Estimates for ideal, clean interfaces

[surrogate r2SCAN+rVV10] C2/m Ga4GeO8(001)/Cc Cu2SiS3(010) interface: work of separation = 0.94 J/m²
[surrogate r2SCAN+rVV10] P63/mmc Ti2GaN(0001)/Fm-3m Pd(111) interface: work of separation = 5.65 J/m²
[surrogate r2SCAN+rVV10] Fm-3m ThN(111)/P6/mmm HfB2(10-11) interface: work of separation = 3.15 J/m²
[surrogate r2SCAN+rVV10] Fm-3m Al(100)/Amm2 KNbO3(010) interface (remark: this method failed a lab check: work of separation): work of separation = 1.02 J/m²
[surrogate r2SCAN+rVV10] Fd-3m YPt2(110)/R-3m Sr3V2O8(01-12) interface (remark: this method failed a lab check: work of separation): work of separation = 1.46 J/m²
[surrogate r2SCAN+rVV10] Cmcm ScGe2(010) on P63/mmc NiAs(10-11): work of separation = 2.82 J/m²
[surrogate r2SCAN+rVV10] P63/mmc Ru(10-10) on P6/mmm YbSi2(10-11): work of separation = 4.02 J/m²
[surrogate r2SCAN+rVV10] P6422 TaSi2(10-11)/P-421m BaS3(100) interface (remark: this method failed a lab check: work of separation): work of separation = 1.74 J/m²
[surrogate r2SCAN+rVV10] P-3m1 TiTe2(0001)/Fm-3m Pt(100) interface: work of separation = 1.79 J/m²
[surrogate r2SCAN+rVV10] Cmcm NbB(010)/Pn-3m SiC2N4(100) interface (remark: this method failed a lab check: work of separation): work of separation = 2.45 J/m²
[surrogate r2SCAN+rVV10] I4/mcm Mo5Si3(101)/P63/m Ti3Se4(10-10) interface: work of separation = 2.43 J/m²
[surrogate r2SCAN+rVV10] Fm-3m Pb(110) on C2221 Y3TaO7(100) (remark: this method failed a lab check: work of separation): work of separation = 0.66 J/m²
[surrogate r2SCAN+rVV10] Pm-3m ScRh3(110)/I4/mmm TiAl3(001) interface: work of separation = 4.77 J/m²
[surrogate r2SCAN+rVV10] P63/m Nb3Se4(10-10)/F-43m LiZnN(110) interface (remark: this method failed a lab check: work of separation): work of separation = 1.89 J/m²
[surrogate r2SCAN+rVV10] Pm-3n Mo3Ge(100) on I4/mmm WSi2(001): work of separation = 4 J/m²
[surrogate r2SCAN+rVV10] Ru(0001) in contact with B-terminated Ta2B(001) (CuAl2 structure) (remark: this method has passed no lab check, and failed one on pairs that react): work of separation = 5.47 J/m²
[surrogate r2SCAN+rVV10] P42/nmc Nb4O5(100)/Fm-3m CeO2(110) interface (remark: this method failed a lab check: work of separation): work of separation = 2.71 J/m²
[surrogate r2SCAN+rVV10] Fd-3m YPt2(111)/P63/mmc CaIn2P2(0001) interface (remark: this method failed a lab check: work of separation): work of separation = 2.47 J/m²
[surrogate r2SCAN+rVV10] P6/mmm ZrB2(11-20)/Cmcm Hf3AlN(010) interface: work of separation = 4.64 J/m²
[surrogate r2SCAN+rVV10] P63/mmc Zn(0001) on Im-3m Li(100): work of separation = 1.32 J/m²
[surrogate r2SCAN+rVV10] P63/mmc Zr(10-10)/R-3m KNdS2(0001) interface (remark: this method failed a lab check: work of separation): work of separation = 0.4 J/m²
[surrogate r2SCAN+rVV10] Sc(0001) in contact with In2O3(01−12) (corundum structure) (remark: this method failed a lab check: a work of adhesion's change between two substrates): work of separation = 5.57 J/m²
[surrogate r2SCAN+rVV10] Cmce Ga(100) on Fm-3m BaS(100) (remark: this method failed a lab check: work of separation): work of separation = 0.63 J/m²
[surrogate r2SCAN+rVV10] Pm-3m HfIr3(100)/F-43m ZrCoBi(100) interface (remark: this method failed a lab check: work of separation): work of separation = 4.03 J/m²